Estimates, from a fitted model

Columns: ML-estimated highest phonon frequency [cm⁻¹]; ML-estimated volume per atom [Å³/atom]; ML-estimated bulk modulus [GPa]; ML-estimated Debye temperature θ_D [K]
HCSeN is 4074, 16.19, 9.8, 180
Cs2Ir2Pt is 287, 30.5, 36.5, 121
BClH4O4Zn is 3741, 10.21, 36.5, 374
Sr0.03Eu0.97Yb2O4 is 557, 14.20, 135, 367
RuAg2 (Pnnm) is 213, 15.91, 146, 281
LaO2 is 689, 14.99, 146, 412
PrOF is 439, 15.18, 122, 385
LiSeCP is 1452, 22.2, 17.3, 188
Tb10MnAg2O18 is 662, 13.75, 153, 370
ScCu0.99Pb0.01Mn0.01O2 is 712, 12.83, 148, 445
KNSn is 564, 21.3, 45.8, 286
Cd0.77Ni0.23F2 is 442, 12.63, 99, 335
Ba2MgO6Se is 730, 12.95, 126, 467
KSbTe2 is 161, 35.5, 24.1, 163
SiGe0.96C0.04 is 529, 20.7, 87, 471
Mo2NaNdO8 (I4_1/a, tetragonal) is 888, 13.61, 79, 348
Cl13La3Ti is 334, 26.6, 30.2, 216
Se4TiV2 is 304, 18.62, 83, 300
Sr2Y4GaAgSe10 is 260, 24.7, 55, 243
PrBi2Cl0.2Br0.8O4 is 527, 17.80, 70, 267
BaGe2MnO6 is 879, 14.18, 84, 373
Na0.95Cu0.05SbS2 is 325, 24.1, 24.3, 221
Cs4HgAs2 is 238, 44.9, 14.6, 109
In1.65Cu0.2Se2.8 is 234, 27.4, 34.7, 188
Br6FeI2Li3Nd is 299, 28.2, 20.6, 161
EuO12Sb5 is 811, 13.65, 94, 381
Rb4HgP2 is 339, 39.1, 17.7, 144
Mn2.59Zn0.41O4 is 671, 10.74, 183, 493
NaO9W2 is 1093, 15.13, 30.2, 236
Gd0.75Ce0.25Ni0.72Bi1.91 is 192, 25.2, 74, 177
cesium tetrabromopalladate is 240, 41.8, 10.6, 110
CNNaTe is 2160, 23.8, 15.1, 163